At the ML-r2SCAN+rVV10 with HSE06 band edges level, the orthorhombic PtO2(100)/cubic MgO(100) heterojunction shows a valence-band edge of the film above that of the substrate of 0.64 eV. According to ML-r2SCAN+rVV10 with HSE06 band edges, the cubic BP(110)/rhombohedral Ba3As2O8(01-12) heterojunction has a valence-band edge of the film above that of the substrate of 3.09 eV. At the ML-r2SCAN+rVV10 with HSE06 band edges level, the orthorhombic AgCu2PS4(110)/cubic Si(110) heterojunction shows a valence-band edge of the film above that of the substrate of -0.58 eV. At the ML-r2SCAN+rVV10 with HSE06 band edges level, the monoclinic Sc2Si2O7(110)/orthorhombic SnS(100) heterojunction shows a valence-band edge of the film above that of the substrate of -3.74 eV. At the ML-r2SCAN+rVV10 with HSE06 band edges level, the tetragonal Cs2HgO2(001)/orthorhombic Ag2SO4(011) heterojunction shows a valence-band edge of the film above that of the substrate of 0.75 eV. At the ML-r2SCAN+rVV10 with HSE06 band edges level, the cubic CaSe(100)/cubic MgO(100) heterojunction shows a valence-band edge of the film above that of the substrate of 1.71 eV. According to ML-r2SCAN+rVV10 with HSE06 band edges, the tetragonal MgF2(110)/SiO2(001) [I-42d] heterojunction, fit 2 has a valence-band edge of the film above that of the substrate of -1.19 eV. At the ML-r2SCAN+rVV10 with HSE06 band edges level, F-43m CuI(111)A on P-3m1 MgBr2(0001) shows a valence-band edge of the film above that of the substrate of 2.92 eV. According to ML-r2SCAN+rVV10 with HSE06 band edges, P63/mmc MoTe2(0001) on Aea2 Si2CN4(100) has a valence-band edge of the film above that of the substrate of 1.93 eV. At the ML-r2SCAN+rVV10 with HSE06 band edges level, the hexagonal YInO3(11-20)/monoclinic CaTiSiO5(100) heterojunction shows a valence-band edge of the film above that of the substrate of 0.82 eV. According to ML-r2SCAN+rVV10 with HSE06 band edges, the tetragonal NiF2(110)/cubic CdTe(110) heterojunction has a valence-band edge of the film above that of the substrate of -2.92 eV. According to ML-r2SCAN+rVV10 with HSE06 band edges, F-43m ZnS(110) on Fd-3m Ge(100) has a valence-band edge of the film above that of the substrate of -2.02 eV. At the ML-r2SCAN+rVV10 with HSE06 band edges level, Pmc21 AlInN2(100) [wurtzite (11-20)] on R-3m CaCN2(01-12), fit 2 shows a valence-band edge of the film above that of the substrate of 0.42 eV. At the ML-r2SCAN+rVV10 with HSE06 band edges level, the cubic MgAl2O4(110)/hexagonal CdBr2(0001) [4H polytype] heterojunction shows a valence-band edge of the film above that of the substrate of 0.15 eV. At the ML-r2SCAN+rVV10 with HSE06 band edges level, the monoclinic Ba3P14(010)/monoclinic TaON(11-1) heterojunction shows a valence-band edge of the film above that of the substrate of 1.17 eV. At the ML-r2SCAN+rVV10 with HSE06 band edges level, the rhombohedral RbTbSe2(10-11)/monoclinic SrBiO3(010) heterojunction (remark: 4f levels left out) shows a valence-band edge of the film above that of the substrate of 0.10 eV. At the ML-r2SCAN+rVV10 with HSE06 band edges level, 4H SiC(11-20) on Fm-3m BaS(100) shows a valence-band edge of the film above that of the substrate of 0.94 eV. According to ML-r2SCAN+rVV10 with HSE06 band edges, Pnma Sr3GeO(010) on Cmcm MgTi2O5(110) has a valence-band edge of the film above that of the substrate of 4.18 eV. At the ML-r2SCAN+rVV10 with HSE06 band edges level, R-3m KLaO2(0001) on Cmc21 Bi2SiO5(110) shows a valence-band edge of the film above that of the substrate of 0.62 eV. At the ML-r2SCAN+rVV10 with HSE06 band edges level, the cubic NaBr(100)/cubic Li2Se(110) heterojunction shows a valence-band edge of the film above that of the substrate of -1.80 eV. At the ML-r2SCAN+rVV10 with HSE06 band edges level, the cubic NaF(100)/hexagonal Al4SiC4(10-10) heterojunction shows a valence-band edge of the film above that of the substrate of -5.85 eV. At the ML-r2SCAN+rVV10 with HSE06 band edges level, R-3m Sb2Te2Se(0001) on F-43m ZnS(110) shows a valence-band edge of the film above that of the substrate of 1.87 eV. At the ML-r2SCAN+rVV10 with HSE06 band edges level, the orthorhombic ZnAs(001)/tetragonal NiF2(100) heterojunction shows a valence-band edge of the film above that of the substrate of 3.47 eV. At the ML-r2SCAN+rVV10 with HSE06 band edges level, P-3m1 CaZn2P2(10-11) on Pnma MoO3(100) shows a valence-band edge of the film above that of the substrate of 2.98 eV.